Machine-learning estimates for real and hypothetical materials (not calculations)

amorphous Y₁₉.₇Al₁₁.₅Si₉.₈O₄₄.₃N₁₄.₈ by ML-r2SCAN (remark: a learned potential made the glass) → energy of formation per atom -2.89 eV atom⁻¹
Ti (Im-3m), dilute Fe solute by ML-r2SCAN → solution energy relative to the elemental solute 0.16 eV